Predictions of a model fitted to DFT for known or invented materials (not simulated directly).

[ML-r2SCAN] Cd3Pt/a-HfO2 (remark: a learned potential made the glass): unrelaxed Wad = 0.80 J m⁻²
[ML-r2SCAN+U] lithium bismuth manganese oxide (Li3BiMnO6) in C2, no. 5, neutral manganese-site vacancy, Mn-rich limit: defect formation enthalpy ΔHf = 9.63 eV